Surrogate-model predictions

[ML-estimated HSE06] HfZrO4 (Pc), interstitial Cr and one Zr atom in an interstitial position on neighbouring sites, an ordered alloy: complex binding energy, Cr_i(+3) + Zr_i(+4) → Cr_i–Zr_i(+7) = -1.26 eV
[ML-predicted HSE06] zinc-blende AlAs, complex of Ge on the Al site and Sc in place of one Al atom: E_B (neutral) = 0.03 eV